Properties predicted by machine learning for materials that may not exist (not simulated directly)

| compound | space group | method | bulk modulus B [GPa] |
|---|---|---|---|
| TiNiSi | Pnma, orthorhombic | ML-r2SCAN meta-GGA | 187 |
| Ba2GaPd4As3 | P-4m2 | ML-r2SCAN meta-GGA | 85 |
| Sn4GeS6 | Cc, monoclinic | ML-r²SCAN+rVV10 | 19 |
| NaMgSb | I-42d, tetragonal | ML-r²SCAN+rVV10 | 32 |
| Ti2Al2Ga5Cu2Pt5 | I4/mmm, tetragonal | ML-r2SCAN meta-GGA | 161 |
| ScMg6Au | P4/mmm | ML-r2SCAN meta-GGA | 52 |
| LaRh4Pd2 | I4/mmm, tetragonal | ML-r2SCAN meta-GGA | 174 |
| NiSb4Al | Cmmm | ML-r2SCAN meta-GGA | 64 |
| ZrRe6Ge6 | P6/mmm, hexagonal | ML-r2SCAN meta-GGA | 222 |
| BaZrF6 | R-3m | ML-r2SCAN meta-GGA | 53 |
| NaLuP2S6 | P-1, triclinic | ML-r²SCAN+rVV10 | 25 |
| V2TaSe | Ama2, orthorhombic | ML-r2SCAN meta-GGA | 194 |
| C14H12SrN4O5W2 | C2/c, monoclinic | ML-r²SCAN+rVV10 | 16 |
| La2Rh3AgGe4 | P-4m2, tetragonal | ML-r2SCAN meta-GGA | 124 |
| GaNO4 | I41md, tetragonal | ML-r2SCAN meta-GGA | 112 |
| MgRu2Hf2 | P4/mbm, tetragonal | ML-r2SCAN meta-GGA | 149 |